{"formula": "Ba2P6O17", "sg": "P21", "xc": "ML-r²SCAN+rVV10", "estimated electronic band gap [eV]": 6.23}
{"formula": "film of Sr (001) on V2C (110) (ζ-Fe2N type)", "xc": "ML-r²SCAN+rVV10", "remark": "this method failed a lab check", "ideal work of separation (W_sep) [J m⁻²]": 1.81}
{"formula": "Mo (111)/monolayer WS2 junction", "xc": "ML-r²SCAN+rVV10 with HSE06 band edges", "remark": "this method failed a lab check", "n-type SBH [eV]": 0.67}
{"formula": "amorphous Ge69Hf31 oxide", "xc": "ML-r²SCAN+rVV10", "remark": "a learned potential made the glass", "elastic modulus [GPa]": 72}
{"formula": "KGa2AsS2", "sg": "P-4m2", "case": "V_As", "xc": "ML-DD-RSH-CAM", "remark": "further charges may be stable", "(+/0) level relative to the valence band maximum [eV]": 1.57}
{"formula": "Pr4RhAg", "sg": "C2/c", "xc": "ML-r2SCAN", "shear modulus [GPa]": 13.1}
{"formula": "CaLa4Be7Zn4F32", "sg": "P4/n", "xc": "ML-r2SCAN", "estimated electronic band gap [eV]": 1.47}
{"formula": "CaTi2O4 (021) [Cmcm] on top of Ca2SiO4 (100) [Pnma]", "xc": "ML-r²SCAN+rVV10 with HSE06 band edges", "remark": "this method failed a lab check", "n-type SBH [eV]": 1.37}
{"formula": "bismuth antimonate (BiSbO4)", "sg": "C2/c", "case": "Si_Sb", "xc": "ML-r²SCAN with HSE06 band edges", "remark": "further charges may be stable", "(0/-) level relative to the valence band maximum [eV]": 1.21}
{"formula": "SnTeSe", "sg": "Pnna", "case": "(111) surface plane", "xc": "ML-r²SCAN+rVV10", "IP [eV]": 5.52}
{"formula": "ScZr2AgN", "sg": "P4mm", "xc": "ML-r2SCAN", "estimated electronic band gap [eV]": 0.00}
{"formula": "BaSrSc2Cr2O8", "sg": "P-3m1", "xc": "ML-r2SCAN", "electron effective mass [m0]": 1.96}